Surrogate-model predictions

We ran surrogate r2SCAN+rVV10 on P-62m Pt2Ge(10-11) on I4/mmm Ba2ZrS4(001) (remark: this method failed a lab check: work of separation) and found that its ideal work of separation (W_sep) is 1.1 J/m².
When P-3m1 Zr5Te6(11-20) on Pm-3n V3Sb(110) is calculated with surrogate r2SCAN+rVV10, the ideal work of separation (W_sep) is 3.3 J/m².
When copper(100) on strontium metaniobate (011) is calculated with surrogate r2SCAN+rVV10 (remark: this method failed a lab check: work of separation), the ideal work of separation (W_sep) is 0.7 J/m².
We ran surrogate r2SCAN+rVV10 on neodymium(0001) on magnesium diboride (10-10) and found that its ideal work of separation (W_sep) is 3.6 J/m².
When CaTi2O4(021) on BaAg2(011) is calculated with surrogate r2SCAN+rVV10, the ideal work of separation (W_sep) is 1.7 J/m².
We ran surrogate r2SCAN+rVV10 on ditantalum boride (101) on palladium(100) and found that its ideal work of separation (W_sep) is 5.3 J/m².
When CaAg(111) on LiPd(10-10) is calculated with surrogate r2SCAN+rVV10, the ideal work of separation (W_sep) is 2.4 J/m².
We ran surrogate r2SCAN+rVV10 on platinum(100) on cadmium oxide (100) (remark: this method failed a lab check: work of separation) and found that its ideal work of separation (W_sep) is 1.7 J/m².
We ran surrogate r2SCAN+rVV10 on Zr5Te4(100) on yttrium orthoaluminate (100) (remark: this method failed a lab check: work of separation) and found that its ideal work of separation (W_sep) is 1.1 J/m².
When titanium diboride (0001) on AlB2-type yttrium disilicide (11-20) is calculated with surrogate r2SCAN+rVV10, the ideal work of separation (W_sep) is 3.5 J/m².
When PdCu3(110) on VTc(111) is calculated with surrogate r2SCAN+rVV10, the ideal work of separation (W_sep) is 4.4 J/m².
We ran surrogate r2SCAN+rVV10 on niobium(110) on niobium arsenide (001) and found that its ideal work of separation (W_sep) is 4.8 J/m².
When HfW2(100) on Ir3Si4(100) is calculated with surrogate r2SCAN+rVV10, the ideal work of separation (W_sep) is 4.6 J/m².
When dysprosium dihydride (111) on CaIr2P2(0001) is calculated with surrogate r2SCAN+rVV10 (remark: this method failed a lab check: work of separation), the ideal work of separation (W_sep) is 2 J/m².
When VRh3(110) on Cu3VS4(110) is calculated with surrogate r2SCAN+rVV10 (remark: this method failed a lab check: work of separation), the ideal work of separation (W_sep) is 2.8 J/m².
When Ba2BiSbO6(0001) on Mg3Nb6O11(0001) is calculated with surrogate r2SCAN+rVV10, the ideal work of separation (W_sep) is 2.3 J/m².
We ran surrogate r2SCAN+rVV10 on rubidium auride (110) on germanium(100) and found that its ideal work of separation (W_sep) is 1.3 J/m².
We ran surrogate r2SCAN+rVV10 on nickel antimonide (10-11) on triiron aluminide (100) and found that its ideal work of separation (W_sep) is 3.5 J/m².
We ran surrogate r2SCAN+rVV10 on chromium monoboride (010) on monoclinic molybdenum dioxide (010) and found that its ideal work of separation (W_sep) is 3 J/m².
We ran surrogate r2SCAN+rVV10 on Pm-3m UO3(110) on I4/mmm SnF4(001) and found that its ideal work of separation (W_sep) is 0.3 J/m².
When P63/mcm Zr5Si3(10-10) on P63/mcm Hf5Ge3(10-10) is calculated with surrogate r2SCAN+rVV10, the ideal work of separation (W_sep) is 4.9 J/m².
We ran surrogate r2SCAN+rVV10 on hafnium monosilicide (001) on 4H silicon carbide (11-20) (remark: this method failed a lab check: work of separation) and found that its ideal work of separation (W_sep) is 2.3 J/m².
When P21/c Ba2TiO4(001) on Pmn21 Cu2CdGeS4(010) is calculated with surrogate r2SCAN+rVV10, the ideal work of separation (W_sep) is 0.8 J/m².
We ran surrogate r2SCAN+rVV10 on BaNbO3(110) on manganese dioxide (110) (remark: this method failed a lab check: work of separation) and found that its ideal work of separation (W_sep) is 1.7 J/m².
We ran surrogate r2SCAN+rVV10 on trinickel diselenide (10-11) on Cu2HgSiTe4(001) (remark: this method failed a lab check: work of separation) and found that its ideal work of separation (W_sep) is 0.9 J/m².
We ran surrogate r2SCAN+rVV10 on arsenic(0001) on silver copper sulfide (001) (remark: this method failed a lab check: work of separation) and found that its ideal work of separation (W_sep) is 0.7 J/m².
We ran surrogate r2SCAN+rVV10 on cobalt digermanide (110) on Sm2O2Te(101) (remark: this method failed a lab check: work of separation) and found that its ideal work of separation (W_sep) is 1.2 J/m².
When KLaTe2(10-14) on calcium peroxide (001) is calculated with surrogate r2SCAN+rVV10, the ideal work of separation (W_sep) is 0.5 J/m².
When titanium aluminide (110) on zinc oxide (11-20) is calculated with surrogate r2SCAN+rVV10 (remark: this method failed a lab check: work of separation), the ideal work of separation (W_sep) is 2.2 J/m².
When a strontium(111) coating on Sr-terminated strontium zirconate (010) is calculated with surrogate r2SCAN+rVV10 (remark: this method failed a lab check: a work of adhesion's change between two substrates), the separation work is 0.7 J/m².
When platinum(100) on indium monoselenide (0001) [P-6m2] is calculated with surrogate r2SCAN+rVV10 (remark: this method failed a lab check: work of separation), the ideal work of separation (W_sep) is 1.2 J/m².
We ran surrogate r2SCAN+rVV10 on Fm-3m Li2Te(110) on P4mm BaTiO3(110) and found that its ideal work of separation (W_sep) is 0.8 J/m².